Output of a DFT surrogate for materials that may not exist:

- Ni(C) alloy at 450 K: ML-r2SCAN free energy of segregation to grain boundaries -0.82 eV
- Au(Br) alloy at 650 K: ML-r2SCAN free energy of segregation to grain boundaries -0.55 eV